ML estimates for materials that may not exist

With ML-r2SCAN with HSE06's shift, we obtain for a-Ge17La28S55 (remark: a learned potential made the glass; this method failed a lab check) a predicted Tauc gap of 2.55 eV.
With ML-r2SCAN with HSE06's shift, we obtain for a-Ta0.47Ti0.22Zr0.19La0.12O2.175 (remark: a learned potential made the glass; this method failed a lab check) a predicted Tauc gap of 4.46 eV.
With ML-r2SCAN with HSE06's shift, we obtain for amorphous W55La22Ni23 oxide (remark: a learned potential made the glass; this method failed a lab check) a predicted Tauc gap of 4.26 eV.
With ML-r2SCAN with HSE06's shift, we obtain for a-Sb61Se16Te23 (remark: a learned potential made the glass; this method failed a lab check) a predicted Tauc gap of 0.39 eV.